These calculated values have been blurred a little, so none is exact.

The predicted impurity segregation energy (interface minus bulk InP) for the Bi-on-As or Bi-on-P substitutional defect at the interface of In$_{0.5}$Ga$_{0.5}$As on (001) InP (incorporated dose: 1.43x10^14 at/cm2), using approximate HSE06 hybrid DFT, is about -0.13 eV.
If you need the impurity segregation energy (interface minus bulk Si$_{0.5}$Ge$_{0.5}$) for Tl replacing Ge or Si at the interface between Si$_{0.5}$Ge$_{0.5}$ and the Si(110) substrate (incorporated dose: 1.19x10^14 at/cm2) (remark: the alloy is an ordered stand-in), approximate r2SCAN meta-GGA gives about 0.0 eV.
Density functional theory with approximate r2SCAN meta-GGA puts the impurity segregation energy (interface minus bulk In$_{0.5}$Al$_{0.5}$As) for Cu_i at the In$_{0.5}$Al$_{0.5}$As/In$_{0.5}$Ga$_{0.5}$As(001) heterointerface (incorporated dose: 1.44x10^14 at/cm2) at about 0.0 eV.
We consider the Sn-on-Ga or Sn-on-In substitutional defect at the interface of In$_{0.5}$Ga$_{0.5}$As on (001) InP (incorporated dose: 0.72x10^14 at/cm2), for which the approximate r2SCAN meta-GGA impurity segregation energy (interface minus bulk InP) is about -0.24 eV.
In the case of the Mg-on-Al or Mg-on-Ga substitutional defect at the interface of Al$_{0.25}$Ga$_{0.75}$N on (0001) GaN (incorporated dose: 2.85x10^14 at/cm2), the impurity segregation energy (interface minus bulk Al$_{0.25}$Ga$_{0.75}$N) from approximate r2SCAN meta-GGA is -0.13 eV.
According to approximate HSE06 hybrid DFT, the impurity segregation energy (interface minus bulk Al$_{0.25}$Ga$_{0.75}$N) for Sc in place of Al or Ga at the interface of Al0.25Ga0.75N on GaN(0001) (2.85×10¹⁴ per cm²) equals about 0.02 eV.
The impurity segregation energy (interface minus bulk In$_{0.25}$Ga$_{0.75}$As) for substitutional P on the As site at the In$_{0.25}$Ga$_{0.75}$As/GaAs(001) interface (incorporated dose: 1.56x10^14 at/cm2), according to approximate HSE06 hybrid DFT, is about 0.02 eV.
We report the approximate HSE06 hybrid DFT impurity segregation energy (interface minus bulk GaAs) for Cu as an interstitial at the interface of In0.5Ga0.5P on GaAs(001) (1.56×10¹⁴ per cm²) as about -0.1 eV.
Here the impurity segregation energy (interface minus bulk Si$_{0.75}$Ge$_{0.25}$) for Be replacing Ge or Si at the interface between Si$_{0.75}$Ge$_{0.25}$ and the Si(110) substrate (incorporated dose: 1.19x10^14 at/cm2) (remark: the alloy is an ordered stand-in) is given by approximate HSE06 hybrid DFT as 0.08 eV.
What does approximate r2SCAN meta-GGA give for the interface segregation energy E$_{seg}$ with respect to bulk Si of S replacing Ge or Si at the interface between Si$_{0.5}$Ge$_{0.5}$ and the Si(111) substrate (incorporated dose: 0.65x10^14 at/cm2) (remark: the alloy is an ordered stand-in)? about 0.02 eV.
Approximate r2SCAN meta-GGA interface segregation energy E$_{seg}$ with respect to bulk Si for magnesium occupying germanium or silicon sites at the interface of silicon grown on (001)-oriented Si$_{0.75}$Ge$_{0.25}$ (incorporated dose: 0.83x10^14 at/cm2) (remark: the alloy is an ordered stand-in): about -0.12 eV.
Our approximate r2SCAN meta-GGA estimate of the impurity segregation energy (interface minus bulk Si$_{0.5}$Ge$_{0.5}$) for P in place of Ge or Si at the interface of Si0.5Ge0.5 on Si(001) (1.69×10¹⁴ per cm²) (remark: the alloy is an ordered stand-in) is -0.09 eV.
At the approximate r2SCAN meta-GGA level, the impurity segregation energy (interface minus bulk Al$_{0.25}$Ga$_{0.75}$As) for substitutional O on the As site at the Al$_{0.25}$Ga$_{0.75}$As/GaAs(001) interface (incorporated dose: 0.78x10^14 at/cm2) is -0.05 eV.
System: substitutional Bi on the As site at the Al$_{0.25}$Ga$_{0.75}$As/GaAs(001) interface (incorporated dose: 1.56x10^14 at/cm2); functional: approximate HSE06 hybrid DFT; impurity segregation energy (interface minus bulk Al$_{0.25}$Ga$_{0.75}$As): about -0.1 eV.
